## orthorhombic CaLaGaO4 [Pnma], 300 K
ML-r2SCAN results
kL (no isotope scattering): 6.5 W/m·K

## monoclinic Cs10Ge4MoS16 (13-4) [Cm]
ML-r2SCAN results
E_vac − E_VBM: 4.07 eV

## tetragonal La5RhZn4 [P4/mmm]
ML-r2SCAN results
bulk modulus B: 54 GPa

## bilayer PdS2
ML-r2SCAN+rVV10 results
remark: this method failed a lab check
work of separation: 0.400 J m⁻²

## VAu2/diamond(110) Schottky contact
ML-r2SCAN results
interface energy per unit area: 3.88 J m⁻²

## hexagonal BaLaAu2Sb2 [P-6m2]
ML-r2SCAN results
estimated band gap: 0.00 eV

## orthorhombic Ca12NdMo2O14 [Cmmm]
ML-r2SCAN results
enthalpy of formation: -2.89 eV atom⁻¹

## monoclinic NiCrO3(SeO4) [P21]
ML-HSE06 results
electronic contribution to the dielectric constant: 3.39